Values estimated by a neural network for materials that may not exist

Crystal, Symmetry, System, Functional, Remark, Result
monoclinic BaPt₄Ge (20-1), "C2/m, monoclinic", -, ML-r2SCAN, -, work function φ 3.38 eV
"non-crystalline AlYScOxNy (Al:Y:Sc = 48:32:20, O:N = 63:37)", -, -, ML-HSE06, a learned potential made the glass, predicted band gap Eg including band-tail states 3.75 eV
La5Sn3N, C2/m, -, ML-r2SCAN, -, plasma frequency 0.77 eV
Hf2WO4(PO4)2, Pbcn, "(010) surface, from the bulk band edges", ML-HSE06, -, IP 10.12 eV
tetragonal Ta₄NbRh₅ (100), "P4/mmm, tetragonal", -, ML-r2SCAN, -, γ_surf 2.74 J/m^2
InAs/InGaSb (31.25% In) heterojunction (substrate: GaSb(001)), -, -, ML-HSE06 + spin-orbit coupling, this method failed a lab check, valence band discontinuity ΔEv (positive if higher in InAs) -0.69 eV
cubic CsLa₃F₁₀ (110), "Fm-3m, cubic", -, ML-r2SCAN, -, IP 7.92 eV
orthorhombic Th₂Co₂Ge₃As₃, "Pmn2₁, orthorhombic", -, ML-r2SCAN, -, predicted bandgap energy 0.00 eV
CdS(0001)/Ta₅B₆ interface, -, -, ML-r²SCAN with HSE06 band edges, this method failed a lab check, electron Schottky barrier -0.07 eV
orthorhombic La₂MoO₆, "P2₁2₁2₁, orthorhombic", vacant oxygen site (Va_O), ML-HSE06, further charges may be stable, (1+/0) defect level above the top of the valence band 3.78 eV
rhombohedral Li₄Sb₃NbO₁₂, "R3, rhombohedral", vacant oxygen site (Va_O), ML-HSE06, further charges may be stable, (1+/0) defect level above the top of the valence band 3.10 eV
monoclinic Mn₂Ge(P₂O₇)₂ (100), "C2/c, monoclinic", from the bulk band edges, ML-HSE06, -, IP 6.83 eV